Estimates from a network trained on simulations for known or invented materials (not simulated directly)

formula & symmetry & system & theory & result \\
\hline
Al$_5$Zn$_2$LiTe$_{10}$ & #82 & - & ML-HSE06 & estimated electronic band gap E$_g$ with SOC included 2.3 eV \\
HgGaInTe$_4$ & #82 & at 300 K & ML-r2SCAN+rVV10 & percentage contribution of four-phonon processes to the scattering of heat-carrying phonons 15 \\